Estimates, from a fitted model

# ML-estimated band gap energy [eV]; ML-estimated coefficient of thermal conductivity [W/(m K)]; ML-estimated Debye temperature [K]; ML-estimated formation enthalpy [eV/atom]
DyGa4Zn3O12 = 4.1 4.65 530 -2.31
Cu5PdS3 = 1.4 0.87 250 -0.28
Li3CeN2 (space group P-3m1) = 1.7 4.07 520 -1.00
KY0.85Sm0.15GeS4 = 3.1 1.28 240 -1.47
KLaS0.03Se1.97 = 3.1 2.29 220 -2.04
CoSn2(CO)6 = 3.4 2.78 250 -0.69
SrBe3TlPO7 = 4.8 1.97 430 -2.80
Li1.11Cu0.89MgSnS4 = 2.1 2.27 310 -1.00
Cs2ZrTe3 = 1.4 0.67 120 -1.23
Ba2MgSeO6 = 3.5 3.75 470 -2.45
Co2Fe3Na8S10Te = 1.1 1.55 270 -0.97
Fe6HgTe3O19 = 2.3 6.7 480 -1.41
GeB2O3F2 = 5.7 7.8 500 -2.48
Cs0.9K0.1Tl0.9F3 = 3.5 0.86 170 -2.37
NaGeSb = 0.57 2.10 230 -0.25
Si0.9Cl0.1 = 1.3 9.1 470 -0.17
Sm3Zn3Si2P3O7 = 2.4 2.46 410 -2.43
Rb0.8Cs0.2MgCl3 = 8.0 0.91 230 -2.30
Rb3Er2InO5 = 3.6 1.16 270 -2.57
Ge0.03Sn0.97Se = 0.9 1.30 190 -0.44
Be0.06Zn0.94O = 3.4 16.0 440 -1.86
CuLi2FO4 = 1.8 3.36 460 -1.40
Li2Se2O7 = 4.9 2.26 330 -1.27
Li2Pt(IO3)6 = 2.5 1.29 250 -0.60